Rough figures, taken from calculations and perturbed at random

crystal	system	theory	Fermi-level-dependent binding energy at the conduction band's bottom [eV]
4H-SiC	nearest-neighbor pair of an O atom occupying a C site and substitutional C on the Si sublattice	approximate HSE06	2.31